ML-r²SCAN gives LaInSb (P3m1) a ⟨ε_2^inter⟩ (800–2500 nm) of 18.2.

ML-r²SCAN gives RhGa2 (Pnma) a ⟨ε_2^inter⟩ (800–2500 nm) of 13.7.

ML-r²SCAN predicts that CsPd7 (R-3m) has a ⟨ε_2^inter⟩ (800–2500 nm) of 41.6.

ML-r²SCAN predicts that V7NiBC4Se (P1) has a ⟨ε_2^inter⟩ (800–2500 nm) of 51.1.

ML-r²SCAN predicts that ScHf2N (Immm) has a ⟨ε_2^inter⟩ (800–2500 nm) of 23.4.

ML-r²SCAN gives Cu10Ge7 (P-31m) a ⟨ε_2^inter⟩ (800–2500 nm) of 62.2.

ML-r²SCAN predicts that V2Rh3Ni3 (Amm2) has a ⟨ε_2^inter⟩ (800–2500 nm) of 60.4.

ML-r²SCAN predicts that Mg2Ni3P (R-3m) has a ⟨ε_2^inter⟩ (800–2500 nm) of 35.2.

ML-r²SCAN predicts that SrAl5 (P6/mmm) has a ⟨ε_2^inter⟩ (800–2500 nm) of 45.7.

ML-r²SCAN predicts that Ca2CoZnN (P4/mmm) has a ⟨ε_2^inter⟩ (800–2500 nm) of 25.4.

ML-r²SCAN predicts that MgPtZnSi2 (I-4m2) has a ⟨ε_2^inter⟩ (800–2500 nm) of 20.6.

ML-r²SCAN gives La3ScNb4 (P4/mmm) a ⟨ε_2^inter⟩ (800–2500 nm) of 53.6.

ML-r²SCAN predicts that BaNbRhAs2 (I-4m2) has a ⟨ε_2^inter⟩ (800–2500 nm) of 14.1.

ML-r²SCAN+rVV10 gives Ga4Ti2Cl5 (Immm) a ⟨ε_2^inter⟩ (800–2500 nm) of 10.4.

ML-r²SCAN predicts that Ca3Pd2In9 (Immm) has a ⟨ε_2^inter⟩ (800–2500 nm) of 39.5.

ML-r²SCAN gives Ba2Pd2Sn (Fdd2) a ⟨ε_2^inter⟩ (800–2500 nm) of 33.9.

ML-r²SCAN gives CaMgSc4Ga5Rh5 (P2/m) a ⟨ε_2^inter⟩ (800–2500 nm) of 36.0.

ML-r²SCAN predicts that Ca3Ge5 (Cmcm) has a ⟨ε_2^inter⟩ (800–2500 nm) of 23.3.

ML-r²SCAN+rVV10 gives Rb2Sc2Sb2S (I4/mmm) a ⟨ε_2^inter⟩ (800–2500 nm) of 4.8.

ML-r²SCAN gives In5MnZn4 (P4/mmm) a ⟨ε_2^inter⟩ (800–2500 nm) of 69.7.

ML-r²SCAN predicts that YMg3In8 (R3m) has a ⟨ε_2^inter⟩ (800–2500 nm) of 77.4.

ML-r²SCAN+rVV10 gives Mg4Ag2Bi5 (P2/m) a ⟨ε_2^inter⟩ (800–2500 nm) of 50.3.

ML-r²SCAN predicts that Pd12Cu3Zn (P4/mmm) has a ⟨ε_2^inter⟩ (800–2500 nm) of 36.3.

ML-r²SCAN predicts that Sr8Ga3Sn4Pt15 (P4/nmm) has a ⟨ε_2^inter⟩ (800–2500 nm) of 35.9.

ML-r²SCAN predicts that Os7RhSi8 (P-6m2) has a ⟨ε_2^inter⟩ (800–2500 nm) of 23.3.

ML-r²SCAN predicts that Sn5Ir3 (Cmmm) has a ⟨ε_2^inter⟩ (800–2500 nm) of 27.0.

ML-r²SCAN predicts that BaNi2SiTe (P4/nmm) has a ⟨ε_2^inter⟩ (800–2500 nm) of 18.9.

ML-r²SCAN gives Sc4VZnGa8 (P-6m2) a ⟨ε_2^inter⟩ (800–2500 nm) of 36.6.

ML-r²SCAN gives InZnMg (P-6m2) a ⟨ε_2^inter⟩ (800–2500 nm) of 52.7.

ML-r²SCAN predicts that SrW4Al8 (I4/mmm) has a ⟨ε_2^inter⟩ (800–2500 nm) of 34.1.

ML-r²SCAN gives Ta3Au2N (P4132) a ⟨ε_2^inter⟩ (800–2500 nm) of 45.6.

ML-r²SCAN predicts that Mg2GeAl (P4/mmm) has a ⟨ε_2^inter⟩ (800–2500 nm) of 19.2.